Q: What does ML-DFT-HSE06 give for Hg2CdSeS2(1 1 0) surface in Cmc2_1, orthorhombic (from the bulk band edges)?
A: The ionization potential is 6.05 eV.

Q: What does ML-DFT-HSE06 give for Sr2SiS2Se2(0 0 1) surface in P2_1/m, monoclinic (from the bulk band edges)?
A: The ionization potential is 4.57 eV.

Q: What does ML-DFT-r2SCAN give for the (10-10) surface of EuTa7O19 in P321 (from the bulk band edges)?
A: The ionization potential is 7.59 eV.

Task: estimate the ML-DFT-HSE06 result for Cs2Np2O7(0 0 1) surface in C2/m, monoclinic (from the bulk band edges).
Answer: ionization potential 4.66 eV

Q: What does ML-DFT-r2SCAN give for C2H3N3OS(0 1 0) surface in P-1, triclinic (from the bulk band edges)?
A: The ionization potential is 6.14 eV.

Task: estimate the ML-DFT-r2SCAN result for KOF(1 1 2) surface in P4/nmm, tetragonal (from the bulk band edges).
Answer: ionization potential 4.69 eV

Task: estimate the ML-r2SCAN+U result for Sr4NiO6(11-20) surface in R-3c, rhombohedral (from the bulk band edges).
Answer: ionization potential 3.80 eV

Q: What does ML-DFT-HSE06 give for HgPuV2O8(1 1 -2) surface in C2/m, monoclinic (from the bulk band edges)?
A: The ionization potential is 8.22 eV.

Task: estimate the ML-DFT-r2SCAN result for the (110) surface of BaSiO3 in C2/c (from the bulk band edges).
Answer: ionization potential 6.10 eV

Q: What does ML-DFT-HSE06 give for the (001) surface of TaNbO4F2 in Pmmn (from the bulk band edges)?
A: The ionization potential is 9.82 eV.

Task: estimate the ML-DFT-HSE06 result for FrNa2BN2(1 0 0) surface in I4/mmm, tetragonal (from the bulk band edges).
Answer: ionization potential 2.57 eV

Q: What does ML-DFT-r2SCAN give for CaMgB12(1 0 3) surface in P4/mmm, tetragonal (from the bulk band edges)?
A: The ionization potential is 4.63 eV.

Task: estimate the ML-DFT-r2SCAN result for TiSnC4O12(10-12) surface in P3_121, trigonal (from the bulk band edges).
Answer: ionization potential 8.80 eV

Task: estimate the ML-DFT-HSE06 result for the (001) surface of BiCrGeO5 in P-1 (from the bulk band edges).
Answer: ionization potential 5.95 eV

Task: estimate the ML-DFT-HSE06 result for ZnGeP2(0 0 1) surface in I-42d, tetragonal (from the bulk band edges).
Answer: ionization potential 5.76 eV

Q: What does ML-r2SCAN+rVV10 give for CsPrTe2(10-14) surface in R-3m, rhombohedral (from the bulk band edges) (remark: 4f levels left out)?
A: The ionization potential is 4.51 eV.